Please note that all values here are machine-learned estimates of the indicated method's results, not actual calculations or measurements. Some random noise has been added.

Entry for a single Al atom replacing Ge at the buried interface of C49-TiSi2-covered Ge(111) (remark: an idealized interface): surrogate r2SCAN segregation energy per atom (most stable interface position minus a position inside the semiconductor) = about -0.5 eV.
The dopant segregation energy (best interface site relative to the semiconductor interior, negative if the interface is preferred) obtained with surrogate r2SCAN for a single N atom replacing Si where amorphous Al0.6Si0.4O1.7 meets Si(001) (remark: an idealized interface; a learned potential made the glass) is about -1.4 eV.
The surrogate r2SCAN prediction for the solute segregation energy (energy with the dopant at its preferred interface site less that with it in the semiconductor) of an extra Ru atom between lattice sites in the interfacial region of YGa6 (relaxed from COD 1523759)/Ge(001) (remark: an idealized interface) is -2.3 eV.
The surrogate r2SCAN prediction for the interface segregation energy (lowest-energy interface site minus semiconductor bulk site) of NiGe on Si(001) with the Na interstitial at the interface (remark: an idealized interface) is -1.61 eV.
At the surrogate r2SCAN level, the segregation energy per atom (most stable interface position minus a position inside the semiconductor) for one N atom in an interstitial position at the Si(111) face beneath a layer of IrGe (remark: an idealized interface) is -1.59 eV.
The surrogate r2SCAN value of the dopant segregation energy (positive if the dopant prefers the semiconductor interior to every interface site) for a single Au interstitial at the interface that SiGe(110) forms with Ir (fcc) (remark: an idealized interface) is about -2.6 eV.
Question: For an interstitial Nb atom at the interface of Au (fcc) on Si(111) (remark: an idealized interface), what is the bulk-to-interface segregation energy in surrogate r2SCAN? Answer: -1.7 eV.
Evaluating the segregation energy for the Se-on-Si substitution sitting between the Hf5Ge3 film and the Si(110) surface (remark: an idealized interface) with surrogate r2SCAN gives -2.6 eV.
Q: What is the surrogate r2SCAN segregation energy (best interface site versus semiconductor bulk, negative values favour pile-up) for interstitial Zn at the junction of Mo3Si and Ge(110) (remark: an idealized interface)? A: -2.14 eV.
